W5Mo2Te14 in Ama2 by ML-r2SCAN+rVV10 -> effective hole mass 1.31 m_e
KAgS4 in Amm2 by ML-r2SCAN+rVV10 -> effective hole mass 1.35 m_e
NH4In4I5 in P21/c by ML-r2SCAN+rVV10 -> effective hole mass 1.12 m_e
TiMn2O4 in Fdd2 by ML-r2SCAN+U -> effective hole mass 5.2 m_e
ZnMnF4 in P-1 by ML-DFT (r2SCAN) -> effective hole mass 11.7 m_e
KZnAlAs2 in P3m1 by ML-r2SCAN+rVV10 -> effective hole mass 0.49 m_e
Bi6Ti3WO18 in P1 by ML-DFT (r2SCAN) -> effective hole mass 5.1 m_e
Sn3H14N2O11S2U in P-1 by ML-r2SCAN+rVV10 -> effective hole mass 6.2 m_e
C8H8ClPO in Cc by ML-r2SCAN+rVV10 -> effective hole mass 8.9 m_e
Sr2SnO3F2 in P4/nmm by ML-DFT (r2SCAN) -> effective hole mass 1.49 m_e
Cs2In2GeI15Cl3 in P2_1 by ML-r2SCAN+rVV10 -> effective hole mass 3.3 m_e
Ti3O7 in Fm-3m by ML-r2SCAN+U -> effective hole mass 2.24 m_e
Zr4O7(O2) in P1 by ML-DFT (r2SCAN) -> effective hole mass 3.4 m_e
Tl4SnS3 in I4/mcm by ML-r2SCAN+rVV10 -> effective hole mass 0.313 m_e
Mg2TeO5 in Cmcm by ML-DFT (r2SCAN) -> effective hole mass 2.26 m_e
In4TeS5 in Pmmn by ML-HSE06 with spin-orbit coupling where it matters, averaged at 300 K, over all directions -> direction-averaged hole mass from HSE06 0.81 m_e
TiZrGeO6 in P-31c by ML-DFT (r2SCAN) -> effective hole mass 2.47 m_e
RbAgUSe3 in Cmcm by ML-r2SCAN+rVV10 -> effective hole mass 3.7 m_e
Ca30FeVO32 in Cc by ML-r2SCAN+U+rVV10 -> effective hole mass 47 m_e
CaMnP2O7 (calcium manganese diphosphate) in P-1 by ML-r2SCAN+U -> effective hole mass 19.9 m_e
AuSr4Y3O12 in Im-3m by ML-DFT (r2SCAN) -> effective hole mass 2.92 m_e
C6H12CuN2O4 in P2_1/c by ML-r2SCAN+rVV10 -> effective hole mass 16.3 m_e
Cs2KMg2H7 in I4/mmm by ML-DFT (r2SCAN) -> effective hole mass 1.35 m_e
Mg2MnVO4 in Pmma by ML-r2SCAN+U -> effective hole mass 5.9 m_e